Predictions of a model fitted to DFT for possibly hypothetical materials (not first-principles results)

We ran ML-HSE06 + SOC on InAs0.5625P0.4375/InP, coherently strained to (001)-oriented GaAs (remark: this method failed a lab check) and found that its hole barrier from the first layer into the second is 0.4 eV.

When a film of BaAgP(10-10) (P63/mmc) on CaSe(100) (Fm-3m) is calculated with ML-r2SCAN+rVV10 with HSE06 band edges, the valence offset (film less substrate) is 1.8 eV.

We ran an ML model of the study of a defect (r2SCAN, against HSE06's band edges) on interstitial H in Sr4MnN4 in Pnma (remark: further charges may be stable) and found that its defect's formation energy in mid-gap, under the growth that favours it is 0.2 eV.

When SmLaSiO5 in P-1 is calculated with ML-r2SCAN (remark: 4f levels left out), the predicted band gap is 5.2 eV.

When ordered CaTe0.5Se0.5 in R-3m is calculated with ML-r2SCAN, quasi-harmonic to first order, the mean linear thermal expansion at 300 K by r2SCAN is 15 10⁻⁶/K.

We ran an ML model of a learned potential on amorphous Sr0.5Si0.5O1.147N0.235 and found that its density is 3.7 g/cm³.

When SnZnO2 in Pnnm is calculated with ML-HSE06, the predicted band gap is 2.8 eV.

We ran ML-HSE06 on Co3AlLi5S7 (001) in P4/nmm (from the bulk band edges) and found that its ionization energy is 5.3 eV.